Surrogate-model predictions

Compound & Space group & Case & Method & Remark & Result \\
\hline
HfZrO4 & Pc & Ga on Hf's site next to Ta on Zr's site, an ordered alloy & ML-estimated hybrid DFT (HSE06) & shallow levels aren't counted & (−3/−4) defect level above the top of the valence band 5.38 eV \\
HfO₂ & Pca2₁ & Si_{Hf}-Fe_{Hf} associate & ML-predicted hybrid DFT (HSE06) & shallow levels aren't counted & (−1/−2) defect level above the top of the valence band 3.33 eV \\
α-quartz SiO₂ & - & Oᵢ-Mg_{Si} associate & ML-hybrid DFT (HSE06) & shallow levels aren't counted & (−2/−4) defect level above the top of the valence band 5.87 eV \\
GaN & - & Cᵢ-Ca_{Ga} associate & surrogate hybrid DFT (HSE06) & shallow levels aren't counted & (0/−1) defect level above the top of the valence band 2.37 eV \\
AlN & - & Zn_{Al}-Si_{N} associate & ML-hybrid DFT (HSE06) & shallow levels aren't counted & (0/−1) defect level above the top of the valence band 2.8 eV \\
monoclinic ZrO₂ & P2₁/c & Fᵢ-K_{Zr} associate & estimated hybrid DFT (HSE06) & shallow levels aren't counted & (−2/−4) defect level above the top of the valence band 2.44 eV \\
sapphire (Al₂O₃) & - & Cuᵢ-Mo_{Al} associate & ML-predicted hybrid DFT (HSE06) & shallow levels aren't counted & (+4/+3) defect level above the top of the valence band 1.87 eV \\
bixbyite In2O3 & Ia-3 & Al on In's site next to S on O's site & surrogate hybrid DFT (HSE06) & shallow levels aren't counted & (+6/+4) defect level above the top of the valence band 0.69 eV \\
beta-Si₃N₄ & - & Nb_{Si}-Mg_{Si} associate & ML-hybrid DFT (HSE06) & shallow levels aren't counted & (−2/−3) defect level above the top of the valence band 5.32 eV \\
diamond (C) & - & Niᵢ-Niᵢ associate & ML-hybrid DFT (HSE06) & shallow levels aren't counted & (+1/0) defect level above the top of the valence band 1.97 eV \\